# Neural-network predictions for real and hypothetical materials

ML-r²SCAN+rVV10 with HSE06 band edges run on Nb2B3(010)/Ag2BaSnS4(001) Schottky contact (remark: this method failed a lab check) finished: Schottky barrier height for electrons = 0.77 eV
ML-r²SCAN+rVV10 with HSE06 band edges run on P6/mmm AlB2(10-11) on P212121 Ag2SiO3(010) (remark: this method failed a lab check) finished: Schottky barrier height for electrons = 0.39 eV
ML-r²SCAN+rVV10 with HSE06 band edges run on Cd(10-10)/AlGaAs2(001) [zincblende (100)] Schottky contact, fit 3 (remark: this method failed a lab check) finished: Schottky barrier height for electrons = 1.13 eV
ML-r²SCAN+rVV10 with HSE06 band edges run on HfN(100)/ZnTe(100) Schottky contact (remark: this method failed a lab check) finished: Schottky barrier height for electrons = 0.67 eV
ML-r²SCAN+rVV10 with HSE06 band edges run on NbPd3(101)/ThOS(001) Schottky contact (remark: this method failed a lab check) finished: Schottky barrier height for electrons = -0.19 eV
ML-r²SCAN+rVV10 with HSE06 band edges run on CoSi(111)/Te2O5(001) Schottky contact (remark: this method failed a lab check) finished: Schottky barrier height for electrons = 0.65 eV
ML-r²SCAN+rVV10 with HSE06 band edges run on Ta2C(10-10)/CaMg2Sb2(0001) Schottky contact, fit 3 (remark: this method failed a lab check) finished: Schottky barrier height for electrons = 0.39 eV
ML-r²SCAN+rVV10 with HSE06 band edges run on Ti5Te4(110)/tetragonal GeO2(100) Schottky contact (remark: this method failed a lab check) finished: Schottky barrier height for electrons = -0.08 eV
ML-r²SCAN+rVV10 with HSE06 band edges run on Au(111)/RbCl(110) Schottky contact (remark: this method failed a lab check) finished: Schottky barrier height for electrons = 3.34 eV
ML-r²SCAN+rVV10 with HSE06 band edges run on Pbcn Mo2C(101) on P63/mmc WS2(0001) (remark: this method failed a lab check) finished: Schottky barrier height for electrons = 0.61 eV
ML-r²SCAN+rVV10 with HSE06 band edges run on P63/mmc Ru(0001) on R-3m Ba2PCl(10-14) (remark: this method failed a lab check) finished: Schottky barrier height for electrons = 0.20 eV
ML-r²SCAN+rVV10 with HSE06 band edges run on Fm-3m TaC(100) on I4/mmm Ba2ZnN2(101) (remark: this method failed a lab check) finished: Schottky barrier height for electrons = 0.53 eV
ML-r²SCAN+rVV10 with HSE06 band edges run on Mo(111)/Ca2ZnN2(001) Schottky contact (remark: this method failed a lab check) finished: Schottky barrier height for electrons = 0.45 eV
ML-r²SCAN+rVV10 with HSE06 band edges run on P63/mmc AuSn(10-10) on R-3 MgPSe3(0001) (remark: this method failed a lab check) finished: Schottky barrier height for electrons = 0.70 eV
ML-r²SCAN+rVV10 with HSE06 band edges run on TiRu(100)/cubic C(110) Schottky contact (remark: this method failed a lab check) finished: Schottky barrier height for electrons = 4.34 eV
ML-r²SCAN+rVV10 with HSE06 band edges run on PdAs2(100)/Ca3PN(110) Schottky contact (remark: this method failed a lab check) finished: Schottky barrier height for electrons = 1.64 eV